ML-r2SCAN+rVV10 with HSE06 band edges gives the ScAs(100) [Fm-3m]/SiC(110) [F-43m] interface (remark: this method failed a lab check) an n-SBH of 0.6 eV.
an ML model of the study of adsorption in HSE06+D4 (starting from r2SCAN's structures) predicts that cubic BiPtSb (100) in P2_13, no. 198 has a ΔE_H* (HSE06+D4) of -0.1 eV.
ML-DFT-HSE06 predicts that monoclinic FeRb3O4 in P2/c, no. 13 has a formation energy from the elements of -1.3 eV per atom.
ML-r2SCAN+rVV10 predicts that the (10-10) facet of hexagonal LaP (lanthanum phosphide) in P6_3/mmc, no. 194 has a surface energy σ of 0.9 J/m2.
ML-r2SCAN+rVV10 gives melt-quenched amorphous SiO2–MgO–TiO2 (43 mol% SiO2, 41 mol% MgO, 16 mol% TiO2) (remark: a learned potential made the glass) a ΔE_form of -3.0 eV per atom.
ML-DFT-r2SCAN gives rhombohedral Co9ZnSr2 in R-3m, no. 166 a formation energy from the elements of 0.2 eV per atom.
ML-r2SCAN+rVV10 predicts that melt-quenched amorphous SnO2–Al2O3–In2O3 (71 mol% SnO2, 17.4 mol% Al2O3, 11.6 mol% In2O3) (remark: a learned potential made the glass) has a mass density (ρ) of 6.0 g/cc.
ML-r2SCAN+rVV10 gives NaSn3SbTe5 in R3m a mh* of 0.26 m_0.
ML-DFT-r2SCAN gives Sr2Be2WO7 in Cmc21 an electronic dielectric constant of 3.8.
ML-DFT-r2SCAN predicts that a single tungsten impurity atom in cubic Cr (chromium metal) in Im-3m, no. 229 has an impurity solution energy relative to its pure element of 0.8 eV.
ML-r2SCAN+rVV10 predicts that RuAl(100) [Pm-3m] grown on Si3N4(0001) [P6_3/m] (remark: this method failed a lab check) has an interfacial work of separation of 4.2 J/m2.
ML-r2SCAN with hybrid band edges predicts that a film of Ga0.6Zr0.4O1.29N0.14 on Ge7Sn (remark: a learned potential made the glass; this method failed a lab check) has a conduction-band offset ΔEc (barrier for electrons) of 1.9 eV.
ML-r2SCAN+rVV10 with HSE06 band edges predicts that the BaSe(100) [Fm-3m]/Ba2ZrO4(001) [I4/mmm] interface, fit 2 has a valence band offset ΔEv (positive if lower in Ba2ZrO4) of 1.0 eV.
an ML model of a learned potential gives melt-quenched amorphous SiO2–Al2O3–Y2O3 (78.8 mol% SiO2, 13.3 mol% Al2O3, 7.9 mol% Y2O3) a mass density (ρ) of 2.7 g/cc.
ML-DFT-r2SCAN predicts that CoRu3 in P4/nmm has a predicted bandgap of 0.0 eV.
ML-DFT-r2SCAN predicts that trigonal Ru3Ir3HgV6 in P-3, no. 147 has a predicted bandgap of 0.0 eV.
ML-DFT-r2SCAN gives the (Ca_Nb + Nb_Ca) defect complex in orthorhombic CaNb2O6 (calcium metaniobate) in Pnma, no. 62 (charge: 0) a formation energy of a pair of neighbouring anti-site defects of 3.2 eV.
ML-DFT-r2SCAN gives the H impurity in W at T = 450 K a free energy change per solute atom on segregation from the bulk to grain boundaries of -1.5 eV.
ML-DFT-r2SCAN predicts that tetragonal CuCo4C4 in P4/mmm, no. 123 has a bulk modulus B0 of 251 GPa.
ML-r2SCAN+rVV10 gives a dilute Sc solute in Sb in R-3m an impurity solution energy relative to its pure element of -0.7 eV.
ML-r2SCAN+rVV10 with HSE06 band edges predicts that monolayer PtSe2 on Sn(101) (remark: this method failed a lab check) has an n-SBH of 0.7 eV.
ML-DFT-HSE06 gives a Ga-for-P substitution in cubic CoP3 (cobalt triphosphide) in Im-3, no. 204 (remark: further charges may be stable) a (1+/0) donor level above the valence band of 0.0 eV.
ML-DFT-r2SCAN gives monoclinic InMg2LiSb4 (100) in Pc, no. 7 a surface energy σ of 0.4 J/m2.
ML-r2SCAN+rVV10 with HSE06 band edges predicts that the V(110)/β-gallia-type Ga2O3(010) interface has an n-SBH of 0.4 eV.